Surrogate-model predictions for real and hypothetical materials (not first-principles results):

At the ML-r²SCAN with HSE06 band edges level, carbon at the oxygen position in t-ZrO$_{2}$ (in the growth environment that most promotes this defect) (remark: further charges may be stable) shows a formation energy for E$_{F}$ in the middle of the band gap of 3.01 eV.
According to ML-r²SCAN with HSE06 band edges, silicon at the strontium position in orthorhombic AlSr$_{2}$N$_{2}$F (Pnma) (in the growth environment that most promotes this defect) (remark: further charges may be stable) has a formation energy for E$_{F}$ in the middle of the band gap of 3.11 eV.
At the ML-r²SCAN with HSE06 band edges level, a tellurium-on-oxygen antisite defect in hexagonal CdCa$_{2}$Te$_{20}$O$_{44}$ (P6$_{3}$/m) (in the growth environment that most promotes this defect) (remark: further charges may be stable) shows a formation energy for E$_{F}$ in the middle of the band gap of 2.94 eV.
At the ML-r²SCAN with HSE06 band edges level, an interstitial phosphorus atom in o-HfO$_{2}$ (Pca2$_{1}$) (in the growth environment that most promotes this defect) (remark: further charges may be stable) shows a formation energy for E$_{F}$ in the middle of the band gap of 4.80 eV.
According to ML-r²SCAN with HSE06 band edges, interstitial H in BaBe2Si2O7 (Pmn21) (in the growth that favours it most) (remark: further charges may be stable) has a formation energy for E$_{F}$ in the middle of the band gap of 1.69 eV.
At the ML model of the study of a defect (r²SCAN+rVV10, against HSE06's band edges) level, barium at the gallium position in rhombohedral gallium telluride Ga$_{7}$Te$_{10}$ (R32) (remark: further charges may be stable) shows an energy of formation of the defect with the Fermi energy at the gap centre, in the growth limit that favours it of 1.83 eV.
According to ML-r²SCAN with HSE06 band edges, Cr on Ga's site in AgGaSeS (P1) (in the growth that favours it most) (remark: further charges may be stable) has a formation energy for E$_{F}$ in the middle of the band gap of 1.26 eV.
According to ML-r²SCAN with HSE06 band edges, a palladium self-interstitial in triclinic P$_{2}$PdSeS$_{3}$ (P1) (in the growth environment that most promotes this defect) (remark: further charges may be stable) has a formation energy for E$_{F}$ in the middle of the band gap of 1.18 eV.
At the ML-r²SCAN with HSE06 band edges level, a vacancy on the aluminum sublattice in hexagonal Sr$_{3}$AlO$_{3}$P (P6$_{3}$/mmc) (in the growth environment that most promotes this defect) (remark: further charges may be stable) shows a formation energy for E$_{F}$ in the middle of the band gap of 4.00 eV.
According to an ML model of the study of a defect (r²SCAN+rVV10, against HSE06's band edges, with one trapped carrier's self-interaction removed), C on Te's site in Mg2CdBe2Te5 (Cc) (remark: further charges may be stable) has an energy of formation of the defect with the Fermi energy at the gap centre, in the growth limit that favours it of 2.98 eV.
At the ML-r²SCAN+rVV10 with HSE06 band edges level, a vacancy on the bismuth sublattice in rhombohedral bismuth thorium telluride BiThTe$_{3}$ (R3m) (in the growth environment that most promotes this defect) (remark: further charges may be stable) shows a formation energy for E$_{F}$ in the middle of the band gap of 0.13 eV.
At the ML-r²SCAN with HSE06 band edges level, dysprosium at the calcium position in beta-CaB$_{4}$O$_{7}$ (in the growth environment that most promotes this defect) (remark: further charges may be stable) shows a formation energy for E$_{F}$ in the middle of the band gap of 0.84 eV.
At the ML-r²SCAN+rVV10 with HSE06 band edges level, chlorine at the sulfur position in monoclinic bismuth scandium sulfide BiScS$_{3}$ (P2$_{1}$/m) (in the growth environment that most promotes this defect) (remark: further charges may be stable) shows a formation energy for E$_{F}$ in the middle of the band gap of 0.08 eV.
According to ML-r²SCAN with HSE06 band edges, a vacancy on the manganese sublattice in monoclinic potassium manganese beryllium arsenide KMn$_{4}$BeAs$_{4}$ (C2) (in the growth environment that most promotes this defect) (remark: further charges may be stable) has a formation energy for E$_{F}$ in the middle of the band gap of 0.91 eV.
At the ML-r²SCAN with HSE06 band edges level, a vacancy on the barium sublattice in orthorhombic CdNdBaPSe$_{2}$ (Cmcm) (in the growth environment that most promotes this defect) (remark: further charges may be stable) shows a formation energy for E$_{F}$ in the middle of the band gap of 1.79 eV.
At the ML model of the study of a defect (r²SCAN, against HSE06's band edges) level, an interstitial hydrogen atom in orthorhombic calcium titanium oxide CaTiO$_{3}$ (Pnma) (remark: further charges may be stable) shows an energy of formation of the defect with the Fermi energy at the gap centre, in the growth limit that favours it of 0.11 eV.
At the ML-r²SCAN+rVV10 with HSE06 band edges level, a cadmium-on-magnesium antisite defect in tetragonal ordered Mg$_{0.5}$Cd$_{0.5}$Te (I$\bar{4}$2d) (in the growth environment that most promotes this defect) (remark: further charges may be stable) shows a formation energy for E$_{F}$ in the middle of the band gap of -0.01 eV.
At the ML-r²SCAN+rVV10 with HSE06 band edges level, an interstitial hydrogen atom in tetragonal HfNBr (P4/nmm) (in the growth environment that most promotes this defect) (remark: further charges may be stable) shows a formation energy for E$_{F}$ in the middle of the band gap of 1.26 eV.
According to ML-r²SCAN+rVV10 with HSE06 band edges, an indium-on-gallium antisite defect in orthorhombic aluminum indium gallium antimonide Al$_{7}$In$_{2}$Ga$_{7}$Sb$_{16}$ (C222$_{1}$) (in the growth environment that most promotes this defect) (remark: further charges may be stable) has a formation energy for E$_{F}$ in the middle of the band gap of 0.00 eV.
At the ML model of the study of a defect (r²SCAN, against HSE06's band edges) level, manganese at the gallium position in triclinic Ga$_{3}$ZnON$_{3}$ (P1) (remark: further charges may be stable) shows an energy of formation of the defect with the Fermi energy at the gap centre, in the growth limit that favours it of 1.30 eV.
At the ML-r²SCAN with HSE06 band edges level, Pt on Ti's site in TiSn6Sb2Mo3O28 (C2/c) (in the growth that favours it most) (remark: further charges may be stable) shows a formation energy for E$_{F}$ in the middle of the band gap of 0.42 eV.
At the ML model of the study of a defect (r²SCAN+rVV10, against HSE06's band edges) level, fluorine at the sulfur position in orthorhombic ordered Cd$_{0.25}$Zn$_{0.75}$S (Pmn2$_{1}$) (remark: further charges may be stable) shows an energy of formation of the defect with the Fermi energy at the gap centre, in the growth limit that favours it of 0.93 eV.
According to an ML model of the study of a defect (r²SCAN, against HSE06's band edges), an interstitial boron atom in trigonal zirconium tin oxide ZrSn$_{2}$O$_{6}$ (P$\bar{3}$1m) (remark: further charges may be stable) has an energy of formation of the defect with the Fermi energy at the gap centre, in the growth limit that favours it of -0.32 eV.
According to an ML model of the study of a defect (r²SCAN, against HSE06's band edges, with one trapped carrier's self-interaction removed), lanthanum at the lutetium position in rhombohedral lutetium bismuth oxide LuBiO$_{3}$ (R$\bar{3}$) (remark: further charges may be stable) has an energy of formation of the defect with the Fermi energy at the gap centre, in the growth limit that favours it of 0.44 eV.